Predictions of a model fitted to DFT for possibly hypothetical materials:

With ML-r2SCAN with hybrid band edges, we obtain for amorphous Si0.7Al0.3O1.59N0.18 deposited on GaN (remark: a learned potential made the glass; this method failed a lab check) an electron tunneling barrier of 3.69 eV.
With ML-r2SCAN with hybrid band edges, we obtain for amorphous Sr2Ta2O7 on monolayer MoS2 (remark: a learned potential made the glass; this method failed a lab check) an electron tunneling barrier of 3.09 eV.
With ML-r2SCAN with hybrid band edges, we obtain for amorphous La0.9Ca0.1O1.24N0.14 deposited on 4H-SiC (remark: a learned potential made the glass; this method failed a lab check) an electron tunneling barrier of -0.18 eV.
With ML-r2SCAN with hybrid band edges, we obtain for amorphous P2O5 deposited on GaN (remark: a learned potential made the glass; this method failed a lab check) an electron tunneling barrier of 4.82 eV.
With ML-r2SCAN with hybrid band edges, we obtain for amorphous Ge0.7Hf0.3O1.3 deposited on InGaAs2 (remark: a learned potential made the glass; this method failed a lab check) an electron tunneling barrier of 2.09 eV.
Calculations on amorphous Y0.6Si0.4O1.7 deposited on Si with ML-r2SCAN with hybrid band edges (remark: a learned potential made the glass; this method failed a lab check) yield an electron tunneling barrier of 2.09 eV.
Calculations on amorphous Nd0.8Ta0.2O1.7 deposited on 4H-SiC with ML-r2SCAN with hybrid band edges (remark: a learned potential made the glass; this method failed a lab check; 4f levels left out) yield an electron tunneling barrier of 0.12 eV.
Calculations on amorphous LaNaO2 on GaN with ML-r2SCAN with hybrid band edges (remark: a learned potential made the glass; this method failed a lab check) yield an electron tunneling barrier of 1.11 eV.
Calculations on amorphous Ti1O1.71N0.19 on SiGe with ML-r2SCAN with hybrid band edges (remark: a learned potential made the glass; this method failed a lab check) yield an electron tunneling barrier of 0.30 eV.
With ML-r2SCAN with hybrid band edges, we obtain for amorphous Lu0.8In0.2O1.29N0.14 deposited on 4H-SiC (remark: a learned potential made the glass; this method failed a lab check) an electron tunneling barrier of -0.80 eV.
Calculations on amorphous Ca0.6Ga0.4O1.2 on 4H-SiC with ML-r2SCAN with hybrid band edges (remark: a learned potential made the glass; this method failed a lab check) yield an electron tunneling barrier of -0.56 eV.
With ML-r2SCAN with hybrid band edges, we obtain for amorphous Si0.9Nb0.1O1.25N0.53 deposited on GaAs (remark: a learned potential made the glass; this method failed a lab check) an electron tunneling barrier of 2.20 eV.
With ML-r2SCAN with hybrid band edges, we obtain for amorphous Ti0.6Si0.4O2 deposited on 3C-SiC (remark: a learned potential made the glass; this method failed a lab check) an electron tunneling barrier of 1.47 eV.
With ML-r2SCAN with hybrid band edges, we obtain for amorphous LuO1.29N0.14 deposited on GaSb (remark: a learned potential made the glass; this method failed a lab check) an electron tunneling barrier of 2.01 eV.
With ML-r2SCAN with hybrid band edges, we obtain for amorphous EuPO4 deposited on GaN (remark: a learned potential made the glass; this method failed a lab check) an electron tunneling barrier of 2.75 eV.
With ML-r2SCAN with hybrid band edges, we obtain for amorphous AlLuO3 deposited on InP (remark: a learned potential made the glass; this method failed a lab check) an electron tunneling barrier of 2.69 eV.
Calculations on amorphous Dy2O3 deposited on InGaAs2 with ML-r2SCAN with hybrid band edges (remark: a learned potential made the glass; this method failed a lab check; 4f levels left out) yield an electron tunneling barrier of 2.40 eV.
With ML-r2SCAN with hybrid band edges, we obtain for amorphous AlSmO3 on monolayer WSe2 (remark: a learned potential made the glass; this method failed a lab check; 4f levels left out) an electron tunneling barrier of 2.31 eV.
Calculations on amorphous Ga0.8Nb0.2O1.7 deposited on 4H-SiC with ML-r2SCAN with hybrid band edges (remark: a learned potential made the glass; this method failed a lab check) yield an electron tunneling barrier of -0.25 eV.
Calculations on amorphous Sm0.5In0.5O0.91N0.39 deposited on InSb with ML-r2SCAN with hybrid band edges (remark: a learned potential made the glass; this method failed a lab check; 4f levels left out) yield an electron tunneling barrier of 1.14 eV.
Calculations on amorphous Si0.8Ho0.2O1.9 deposited on SiGe3 with ML-r2SCAN with hybrid band edges (remark: a learned potential made the glass; this method failed a lab check; 4f levels left out) yield an electron tunneling barrier of 3.52 eV.
Calculations on amorphous Ge0.9P0.1O2.05 deposited on GaN with ML-r2SCAN with hybrid band edges (remark: a learned potential made the glass; this method failed a lab check) yield an electron tunneling barrier of 1.19 eV.
With ML-r2SCAN with hybrid band edges, after melting in r2SCAN, we obtain for amorphous AlN deposited on InGaAs2 (remark: this method failed a lab check) an electron tunneling barrier of 1.87 eV.
With ML-r2SCAN with hybrid band edges, we obtain for amorphous Zr0.9Si0.1O2 deposited on Si (remark: a learned potential made the glass; this method failed a lab check) an electron tunneling barrier of 1.19 eV.